Machine-learning estimates, not calculations

compound & theory & remark & ideal work of separation [J/m²] \\
\hline
Ca(001) bonded to baddeleyite-type HfO$_2$(001) & ML-r²SCAN+rVV10 & this method failed a lab check: a work of adhesion's change between two substrates & 1.76 \\
ZrSi$_2$(010) [Cmcm]/InSbS$_3$(001) [Pnma] junction & ML-r²SCAN+rVV10 & this method failed a lab check: work of separation & 2.01 \\
Cd(0001) bonded to baddeleyite-type HfO$_2$(111) & ML-r²SCAN+rVV10 & this method failed a lab check: a work of adhesion's change between two substrates & 0.48 \\
TiIr$_3$(110) [Pm-3m]/Sr$_3$P$_4$(010) [Fdd2] junction & ML-r²SCAN+rVV10 & this method failed a lab check: work of separation & 3.23 \\
V(110) bonded to C49-type TiSi$_2$(001) & ML-r²SCAN+rVV10 & this method has passed no lab check, and failed one on pairs that react & 4.16 \\
PtSn$_2$(111) [Fm-3m]/SrCN$_2$(01-12) [R-3m] junction & ML-r²SCAN+rVV10 & this method failed a lab check: work of separation & 0.52 \\
P6/mmm YB2(10-10) on Pm-3m VIr3(100) & ML-r²SCAN+rVV10 & - & 6.09 \\
W(110) [Pm-3n]/Rh$_2$O$_3$(001) [Pbcn] junction & ML-r²SCAN+rVV10 & this method failed a lab check: work of separation & 5.36 \\
Ti(0001) [P6$_3$/mmc]/Ir$_3$Ge$_7$(110) [Im-3m] junction & ML-r²SCAN+rVV10 & - & 3.95 \\
P6/mmm LaCu2(0001) on Fm-3m K2Te(111) & ML-r²SCAN+rVV10 & this method failed a lab check: work of separation & 0.48 \\
Pb(001) bonded to TiC(110) & ML-r²SCAN+rVV10 & this method has passed no lab check, and failed one on pairs that react & 1.91 \\
Mo$_2$B(101) [I4/mcm]/LiI(111) [Fm-3m] junction & ML-r²SCAN+rVV10 & this method failed a lab check: work of separation & 1.02 \\
K$_3$OI(100) [Pm-3m]/CaF$_2$(110) [Fm-3m] junction & ML-r²SCAN+rVV10 & - & 0.95 \\
CoPt(001) [P4/mmm]/Ho$_2$O$_2$Se(0001) [P-3m1] junction & ML-r²SCAN+rVV10 & this method failed a lab check: work of separation & 1.93 \\
CuPd(110) on AlPO4(10−12) (berlinite structure) & ML-r²SCAN+rVV10 & this method failed a lab check: a work of adhesion's change between two substrates & 0.56 \\
P63/mmc Ru(10-10) on Cmmm Ta5B6(010) & ML-r²SCAN+rVV10 & - & 6.47 \\